Surrogate-model predictions

Crystal & Functional & Remark & Result \\
\hline
I$\bar{4}$ Zr$_3$Te(110)/P2$_1$/c Pd$_7$Se$_2$(001) & estimated r2SCAN+rVV10 & - & work of interfacial separation 4.7 J m-2 \\
Im-3m Nb(110) on Pmmn Cu3Sn(100) & estimated r2SCAN+rVV10 & - & work of interfacial separation 3.4 J m-2 \\
Im$\bar{3}$m K(110)/I4/mmm MoSi$_2$(001) & estimated r2SCAN+rVV10 & - & work of interfacial separation 1 J m-2 \\
Pm$\bar{3}$n V$_3$Ge(110)/P4/mmm FePd(101) & estimated r2SCAN+rVV10 & - & work of interfacial separation 4 J m-2 \\
P6$_3$/mmc TiSe(10$\bar{1}$0)/R$\bar{3}$m MoB$_2$(10$\bar{1}$4) & estimated r2SCAN+rVV10 & - & work of interfacial separation 1.9 J m-2 \\
Fm$\bar{3}$m RbI(110)/R$\bar{3}$m KDyS$_2$(10$\bar{1}$4) & estimated r2SCAN+rVV10 & - & work of interfacial separation 0.3 J m-2 \\
P2$_1$/m Ir$_4$Si$_5$(001)/Pnma PtGe(001) & estimated r2SCAN+rVV10 & - & work of interfacial separation 3.3 J m-2 \\
Fd$\bar{3}$m HfMo$_2$(111)/Cmcm TaB(111) & estimated r2SCAN+rVV10 & - & work of interfacial separation 5.4 J m-2 \\
P$\bar{3}$m1 BaMg$_2$Bi$_2$(0001)/I$\bar{4}$2d CdGeAs$_2$(110) & estimated r2SCAN+rVV10 & - & work of interfacial separation 0.7 J m-2 \\
P6/mmm LaCu$_2$(10$\bar{1}$0)/P$\bar{4}$m2 AlInP$_2$(100) [zincblende (110)] & estimated r2SCAN+rVV10 & this method failed a lab check: work of separation & work of interfacial separation 2 J m-2 \\
Fm$\bar{3}$m LaH$_2$(111)/Pbam Ti$_9$Se$_2$(100) & estimated r2SCAN+rVV10 & - & work of interfacial separation 1.9 J m-2 \\
Fm$\bar{3}$m Al(100)/Fm$\bar{3}$m BaSe(100) & estimated r2SCAN+rVV10 & this method failed a lab check: work of separation & work of interfacial separation 0.5 J m-2 \\
Pm$\bar{3}$n W(111)/R$\bar{3}$m PtCoO$_2$(0001) & estimated r2SCAN+rVV10 & - & work of interfacial separation 7.1 J m-2 \\
Fm-3m Ag(111) on P21/m ZrTe3(001) & estimated r2SCAN+rVV10 & - & work of interfacial separation 1 J m-2 \\
I4/mmm Tb$_2$O$_2$Te(101)/P4$_2$/mnm TiO$_2$(110) & estimated r2SCAN+rVV10 & - & work of interfacial separation 1.2 J m-2 \\
P6/mmm BaAg5(0001) on Fm-3m Ir(111) & estimated r2SCAN+rVV10 & - & work of interfacial separation 3 J m-2 \\
Pt(001) deposited on Ta-terminated 211 MAX-type Ta$_2$AlC(0001) & estimated r2SCAN+rVV10 & this method has passed no lab check, and failed one on pairs that react & work of separation (WoS) 6.7 J m-2 \\
P6/mmm FeSn(0001)/P6$_3$/mmc Re(10$\bar{1}$1) & estimated r2SCAN+rVV10 & - & work of interfacial separation 4.8 J m-2 \\
P4/nmm ThOTe(001)/Cc Cu$_2$GeS$_3$(010) & estimated r2SCAN+rVV10 & - & work of interfacial separation 0.2 J m-2 \\
Fm-3m HoS(100) on P-4m2 AlInAs2(001) [zincblende (100)] & estimated r2SCAN+rVV10 & this method failed a lab check: work of separation & work of interfacial separation 1 J m-2 \\
P2$_1$2$_1$2$_1$ GeF$_2$(100)/R$\bar{3}$m RbTmO$_2$(10$\bar{1}$4) & estimated r2SCAN+rVV10 & - & work of interfacial separation 1 J m-2 \\
Pm$\bar{3}$m YPt$_3$(100)/Pmna PdP$_2$O$_6$(010) & estimated r2SCAN+rVV10 & this method failed a lab check: work of separation & work of interfacial separation 1.4 J m-2 \\
Pnma Ca$_3$AsN(110)/R$\bar{3}$m NaHoS$_2$(0001) & estimated r2SCAN+rVV10 & - & work of interfacial separation 1.1 J m-2 \\
Pmmn Cu$_3$Sn(100)/Pm$\bar{3}$m BaZrO$_3$(110) & estimated r2SCAN+rVV10 & this method failed a lab check: work of separation & work of interfacial separation 0.7 J m-2 \\